Output of a DFT surrogate for known or invented materials:

Compound	Space group	Case	Method	Remark	Result
triclinic In<sub>2</sub>F<sub>5</sub>	P-1	-	ML-r2SCAN meta-GGA	-	CBM effective mass 0.7 mₑ
amorphous Te-Ge-Sn-Sb (26 at.% Ge, 18 at.% Sn and 7 at.% Sb, balance Te)	-	-	ML-r²SCAN+rVV10	a learned potential made the glass	formation energy per atom 0.0 eV/atom
orthorhombic TcTi<sub>2</sub>Zr<sub>3</sub>Y<sub>3</sub>N	Cmcm	-	ML-r2SCAN meta-GGA	-	orientation-averaged linear expansion coefficient α(300 K) 8 ×10⁻⁶ K⁻¹
VNi2 on c-BN(110)	-	-	ML-r²SCAN with HSE06 band edges	this method failed a lab check	Schottky barrier Φ<sub>n</sub> 3.1 eV
orthorhombic Ta<sub>2</sub>CrNi	Pmm2	-	ML-r2SCAN meta-GGA	-	Drude plasma energy ħΩ_p 3.8 eV
tetragonal Mn<sub>7</sub>Na<sub>7</sub>GeP<sub>8</sub>	P4/nmm	V<sub>P</sub><sup>0</sup> center, μ_P at the P-rich limit	ML-r2SCAN meta-GGA	-	energy of formation 2.9 eV
HfCdSnTe4	Pnma	-	ML-r²SCAN+rVV10	-	shear modulus μ 17 GPa
cubic AuC<sub>53</sub>	F-43m	-	ML-HSE06 hybrid DFT	-	E<sub>f</sub> 0.2 eV/atom
tetragonal Al<sub>2</sub>CuTa	P4/mmm	-	ML-r2SCAN meta-GGA	-	bulk modulus B 158 GPa
monoclinic Sr<sub>3</sub>BeGe<sub>4</sub>Pt<sub>4</sub>O<sub>20</sub>	P2<sub>1</sub>/c	-	ML-HSE06 hybrid DFT	-	estimated E<sub>gap</sub> 3.3 eV
amorphous S-Ga-Te-As (16 at.% Ga, 12 at.% Te and 9 at.% As, balance S)	-	-	an ML model of a learned potential	-	mass density ρ<sub>m</sub> 3.3 g/cm³
triclinic H<sub>12</sub>C<sub>10</sub>S<sub>2</sub>O<sub>5</sub>	P-1	-	ML-r²SCAN+rVV10	-	valence-band hole effective mass 6 mₑ
amorphous Cu-Mo-Zr-Ge (24 at.% Mo, 14 at.% Zr and 10 at.% Ge, balance Cu)	-	-	ML-r2SCAN meta-GGA	a learned potential made the glass; the modulus is about 15% above a fully relaxed glass's	modulus of elasticity 112 GPa
amorphous lanthanum silicon magnesium oxide (La<sub>0.43</sub>Si<sub>0.41</sub>Mg<sub>0.16</sub>O<sub>1.625</sub>)	-	-	ML-r2SCAN meta-GGA	a learned potential made the glass	static k value 14
Zn2GeO4	R-3	Ti on Ge's site	an ML model of the study of a defect (r²SCAN, against HSE06's band edges, with one trapped carrier's self-interaction removed)	further charges may be stable	mid-gap defect formation energy in the most favourable chemical-potential limit 0.3 eV
tetragonal Cr<sub>4</sub>TiSc	I-4m2	-	ML-r2SCAN meta-GGA	-	estimated E<sub>gap</sub> 0.0 eV
orthorhombic AlGd<sub>2</sub>PN<sub>2</sub>(100)	Imm2	-	ML-r²SCAN+rVV10	-	surface energy γ 1.4 J m-2
monoclinic HfSe<sub>3</sub>	P2<sub>1</sub>/m	Br<sub>Se</sub> center	ML-HSE06 hybrid DFT	further charges may be stable	(+1/0) level relative to the valence band maximum 0.9 eV
Au(100) deposited on Bi<sub>2</sub>Se<sub>3</sub>(0001)	-	-	ML-r²SCAN+rVV10 with HSE06 band edges	this method failed a lab check	Schottky barrier Φ<sub>n</sub> -0.8 eV
amorphous zirconium hafnium lanthanum oxide (Zr<sub>0.59</sub>Hf<sub>0.35</sub>La<sub>0.06</sub>O<sub>1.97</sub>)	-	-	ML-r²SCAN+rVV10	a learned potential made the glass	material density 6.9 g/cm³
triclinic W<sub>3</sub>Mo<sub>3</sub>Al<sub>2</sub>Se<sub>12</sub>S<sub>3</sub>	P-1	-	ML-HSE06 hybrid DFT	-	E<sub>f</sub> -0.8 eV/atom
rhombohedral Ba<sub>3</sub>SeO<sub>6</sub>(10-11)	R-3	from the bulk band edges	ML-r2SCAN meta-GGA	-	ionization potential (IP) 4.1 eV
InSb/In0.3125Al0.1875Ga0.5N on GaN(0001)	-	-	ML-HSE06 + SOC	this method failed a lab check	E<sub>v</sub>(InSb) - E<sub>v</sub>(In<sub>0.3125</sub>Al<sub>0.1875</sub>Ga<sub>0.5</sub>N) 2.0 eV
GaN(0001) contacted by Zr<sub>2</sub>Cu	-	-	ML-r2SCAN meta-GGA	-	interfacial energy γ -1.0 J m-2
NbMo	Pm-3m	(221) surface	an ML model of the study of adsorption in HSE06+D4 (starting from r²SCAN's structures)	-	CO adsorption energy (HSE06+D4) -2.6 eV
Nb<sub>2</sub>GeS<sub>4</sub> (2L)	-	-	ML-r²SCAN+rVV10	this method failed a lab check	work of adhesion 0.35 J m-2
amorphous Hf<sub>21.5</sub>La<sub>11.1</sub>Si<sub>7.2</sub>O<sub>32.5</sub>N<sub>27.7</sub>	-	-	ML-r²SCAN+rVV10	a learned potential made the glass	modulus of elasticity 121 GPa
triclinic WInScBa<sub>3</sub>O<sub>9</sub>	P-1	-	ML-r2SCAN meta-GGA	-	CBM effective mass 1.9 mₑ
amorphous aluminum tantalum oxide (Al<sub>0.61</sub>Ta<sub>0.39</sub>O<sub>1.89</sub>)	-	-	an ML model of a learned potential	-	mass density ρ<sub>m</sub> 5.1 g/cm³
rhombohedral Co<sub>7</sub>Mn<sub>7</sub>As<sub>3</sub>P<sub>3</sub>	R-3m	-	ML-DFT (PBEsol)	-	electrical resistivity at 300 K 82 uOhm cm
monoclinic P<sub>4</sub>O<sub>8</sub>	C2/c	-	ML-r2SCAN meta-GGA	-	E<sub>f</sub> -1.9 eV/atom
rhombohedral Sb	R-3m	dilute Ge solute	ML-r²SCAN+rVV10	-	ΔH<sub>sol</sub> (elemental solute reference) 0.3 eV